Output of a DFT surrogate for possibly hypothetical materials (not simulated directly).

Zr2ON2 (I4/mmm), N–O antisite pair, charge: 0
functional: ML-DFT (r2SCAN)
antisite pair formation energy (nearby sites): 1.29 eV

amorphous Lu0.6Al0.4O1.09N0.27 on SiGe
functional: ML-r²SCAN with hybrid band edges
remark: a learned potential made the glass; this method failed a lab check
electron barrier from SiGe into Lu0.6Al0.4O1.09N0.27: 1.94 eV

Re3Ta/a-ZrO2 stack
functional: ML-DFT (r2SCAN)
remark: a learned potential made the glass; this method failed a lab check
eWF: 4.10 eV

two-layer YHCl
functional: ML-r²SCAN+rVV10
remark: this method failed a lab check
energy per unit area required to separate the layers: 0.227 J/m2

Zn5I2O12 (R-3)
functional: ML-DFT (r2SCAN)
bulk elastic modulus: 141 GPa

RhSi on 6H-SiC(000-1)
functional: ML-r²SCAN with HSE06 band edges
remark: this method failed a lab check
ΦBn: 1.25 eV

CdRu/a-Al2O3 stack, with 7 interfacial O atoms per nm²
functional: ML-DFT (r2SCAN)
remark: a learned potential made the glass
work of separation W_sep without relaxation: 2.18 J/m2

Na2Ni7O14 (P-1), (110) surface
functional: ML-DFT (r2SCAN)
surface energy γ: 0.83 J/m2

amorphous Y70Fe30 oxide
functional: ML-r²SCAN+rVV10
remark: a learned potential made the glass
material density: 5.16 g/cm^3

Zr3Ti/a-Al2O3 stack, with 4.5 interfacial O atoms per nm²
functional: ML-DFT (r2SCAN)
remark: a learned potential made the glass; this method failed a lab check
eWF: 3.63 eV

MnNi2O4 (Cmmm)
functional: ML-DFT (r2SCAN)
bulk elastic modulus: 152 GPa

SnCa2Se4 (Cmmm), Se–Ca antisite pair, charge: 0
functional: ML-DFT (r2SCAN)
antisite pair formation energy (nearby sites): 4.32 eV

RaCa3Ti4O12 (I4mm)
functional: ML-r²SCANh
clamped-ion dielectric permittivity ε(∞): 4.96

BiBeZr (P-3m1)
functional: ML-hybrid DFT (HSE06)
estimated bandgap energy: 0.00 eV

ReZn15O16 (P1)
functional: ML-hybrid DFT (HSE06)
estimated bandgap energy: 0.65 eV

CsAgZn12In2 (Amm2)
functional: ML-r²SCAN+rVV10
estimated bandgap energy: 0.00 eV

PbHf0.75Sn0.25O3/KTa0.25Nb0.75O3 heterojunction on a (001) Ba0.5Sr0.5TiO3 substrate
functional: an ML model of a dielectric-dependent hybrid+SOC
remark: this method failed a lab check
electron barrier from PbHf0.75Sn0.25O3 into KTa0.25Nb0.75O3: -0.86 eV

NaTiOF3 (Ama2)
functional: ML-DFT (r2SCAN)
remark: without LO-TO splitting
highest-frequency Γ mode without LO–TO splitting: 834 1/cm

Al4CuSr (Cmcm)
functional: ML-DFT (r2SCAN)
bulk elastic modulus: 69 GPa

AgCo9Fe2Y8 (I4/mcm)
functional: ML-DFT (r2SCAN)
remark: without LO-TO splitting
highest-frequency Γ mode without LO–TO splitting: 276 1/cm

Ba2EuTaO6 (P21/c)
functional: ML-DFT (r2SCAN)
remark: without LO-TO splitting
highest-frequency Γ mode without LO–TO splitting: 789 1/cm

zincblende MgTe, Mg vacancy hopping, ion charge: 2, path: the easiest
functional: ML-HSE06 on a learned potential's paths
Em: 0.74 eV

Ni3ScLa2O12 (P21/c)
functional: ML-r²SCAN+U and HSE06
εs: 17.6

SiB24C (P-4n2), neutral V_C, C-rich
functional: ML-DFT (r2SCAN)
formation energy: 3.22 eV